Surrogate-model predictions

According to ML-DFT-HSE06, an interstitial iron atom next to an interstitial carbon atom in monoclinic HfO2 has an association energy for Fermi level at the conduction band minimum (energy cost of separating the pair) of 0.48 eV.
At the ML-estimated DFT-HSE06 level, a chlorine substitutional on carbon next to a chlorine substitutional on carbon in 4H-CSi shows an association energy for (Cl_C-Cl_C)[2-] formed from Cl_C[-] + Cl_C[-] (energy cost of separating the pair) of 0.63 eV.
According to estimated DFT-HSE06, a nitrogen substitutional on oxygen next to a beryllium substitutional on indium in cubic In2O3 has an association energy for (Be_In-N_O)[2+] formed from Be_In[-] + N_O[3+] (energy cost of separating the pair) of 2.83 eV.
According to ML-predicted DFT-HSE06, an interstitial chlorine atom next to a scandium substitutional on aluminum in AlN has an association energy for (Sc_Al-Cl_i)[0] formed from Sc_Al[0] + Cl_i[0] (energy cost of separating the pair) of 0.57 eV.
According to ML-DFT-HSE06, substitutional gallium next to substitutional silver in Si has an association energy for Fermi level at the conduction band minimum (energy cost of separating the pair) of 0.29 eV.
According to ML-predicted DFT-HSE06, a phosphorus substitutional on zirconium next to a carbon substitutional on oxygen in monoclinic O2Zr (space group P21/c) has an association energy for (C_O-P_Zr)[-] formed from C_O[2-] + P_Zr[+] (energy cost of separating the pair) of 2.25 eV.